ML-r²SCAN+rVV10 with HSE06 band edges predicts that Pt(111) on TiO2(110) (rutile structure) has an n-SBH of 0.74 eV.

ML-r²SCAN+rVV10 with HSE06 band edges gives Zn(0001) in contact with LiCl(001) (rock salt structure) an n-SBH of 3.94 eV.

ML-r²SCAN+rVV10 with HSE06 band edges gives Co(0001) on SrF2(110) (fluorite structure) an n-SBH of 3.85 eV.

ML-r²SCAN+rVV10 with HSE06 band edges predicts that Sc(0001) in contact with TiO2(001) (anatase structure) has an n-SBH of -0.04 eV.

ML-r²SCAN+rVV10 with HSE06 band edges gives Ag(001) in contact with KMgF3(110) (cubic perovskite structure) an n-SBH of 3.33 eV.

ML-r²SCAN+rVV10 with HSE06 band edges predicts that TiN(001) in contact with HfO2(101) (tetragonal zirconia structure) has an n-SBH of 1.64 eV.

ML-r²SCAN+rVV10 with HSE06 band edges predicts that Al(001) on ZrO2(210) (polar orthorhombic hafnia structure) has an n-SBH of 1.34 eV.

ML-r²SCAN+rVV10 with HSE06 band edges predicts that Ir(111) in contact with KTaO3(110) (cubic perovskite structure) has an n-SBH of 0.14 eV.

ML-r²SCAN+rVV10 with HSE06 band edges gives Sn(100) in contact with Ca-terminated CaZrO3(010) (orthorhombic perovskite structure) an n-SBH of 1.70 eV.

ML-r²SCAN+rVV10 with HSE06 band edges predicts that Pt(001) in contact with PbF2(110) (fluorite structure) has an n-SBH of 3.22 eV.

ML-r²SCAN+rVV10 with HSE06 band edges gives Cu(001) in contact with ZrO2(101) (tetragonal zirconia structure) an n-SBH of 1.56 eV.

ML-r²SCAN+rVV10 with HSE06 band edges gives Sr(111) in contact with La2SiO5(−101) (X1 oxyorthosilicate structure) an n-SBH of 1.33 eV.